All results below come from a machine-learned surrogate that estimates what the named method would give; none is a calculation or measurement. Some random noise has been added.

The short answer is that the ML-predicted HSE06 hybrid DFT binding energy (positive if they attract) (between neutral defects) for the Cu_i-Mn_i associate in zinc-blende SiGe (an ordered alloy) is 0.9 eV.
This section concerns Cu on Ge's site next to H on Ge's site in diamond-cubic Ge (Fd-3m), whose association energy for neutral defects (positive means attraction) in ML-predicted HSE06 hybrid DFT is 0.92 eV.
Using ML-predicted HSE06 hybrid DFT, we find that the overall cluster binding energy (all species neutral, positive when more stable than the fully separated parts) for a single BiTe3V defect in Si is 10.2 eV.
Q: What is the ML-predicted HSE06 hybrid DFT binding energy (positive if bound) for neutral pair from neutral constituents for a Co–Pd defect pair (Co<sub>i</sub>–Pd<sub>Ge</sub>) in zinc-blende SiGe (ordered mixed crystal)? A: 1.5 eV.
As for the Zr_i–Mo_i pair in α-germanium, the association energy for neutral defects (> 0 is attractive) with ML-predicted HSE06 hybrid DFT comes out at 1.6 eV.
Based on ML-predicted HSE06 hybrid DFT, the interstitial detachment energy (cost of moving the added interstitial far from the cluster, all species neutral) for the dopant-decorated vacancy N4V in Si after capturing a single Mo interstitial is estimated at -0.07 eV.
Using ML-predicted HSE06 hybrid DFT, we find that the binding energy Eb (isolated defects minus complex) for neutral defects for a pair made of a Re atom occupying a Si lattice site and the Zr interstitial in zinc-blende Si0.5Ge0.5 (F-43m, ordered alloy phase) is 2.2 eV.
The value we adopt for the ML-predicted HSE06 hybrid DFT pairing energy (positive means attraction) for neutral pair from neutral constituents of Ta on Ge's site next to interstitial vanadium in diamond-cubic Ge (Fd-3m) is 1.8 eV.
Using ML-predicted HSE06 hybrid DFT, we find that the pairing energy for neutral defects (isolated defects minus complex) for a pair made of a W interstitial and a substitutional As atom in α-germanium is -0.2 eV.
For reference, the ML-predicted HSE06 hybrid DFT E_bind (isolated defects minus complex) for neutral pair from neutral constituents for Re on Ge's site next to interstitial Ta in zinc-blende SiGe (F-43m, an ordered alloy) is 2.6 eV.
The ML-predicted HSE06 hybrid DFT prediction for the overall binding energy of a vacancy with three Al and one N on neighbouring lattice sites in Ge (remark: all defects neutral) is 2.6 eV.
Modelling a complex of one vacancy and two C and two Be on adjoining lattice sites in Si-I (remark: all defects neutral) with ML-predicted HSE06 hybrid DFT, one finds that the total cluster binding energy is 4.0 eV.
Based on ML-predicted HSE06 hybrid DFT, the E_b for neutral pair from neutral constituents (positive means attraction) for Sc on Si's site next to interstitial Na in zinc-blende SiGe (F-43m, an ordered alloy) is estimated at about 1.7 eV.
The value we adopt for the ML-predicted HSE06 hybrid DFT binding energy (positive if they attract) (between neutral defects) of Ga on Si's site next to interstitial Li in zinc-blende SiGe (F-43m, an ordered alloy) is 1.6 eV.
We report the ML-predicted HSE06 hybrid DFT total neutral-cluster binding energy for a complex of one vacancy and two Mg and two S on adjoining lattice sites in Ge as 6.3 eV.
We consider a vacancy whose nearest neighbours include one In and three C in diamond cubic Si (Fd-3m), for which the ML-predicted HSE06 hybrid DFT total binding energy (neutral cluster relative to all its separate neutral parts, positive if bound) is 2.9 eV.
For a system consisting of Cr on Si's site next to Mn on Ge's site in zinc-blende SiGe (F-43m, an ordered alloy), the ML-predicted HSE06 hybrid DFT complex binding energy for neutral defects (> 0 is attractive) is 2.35 eV.
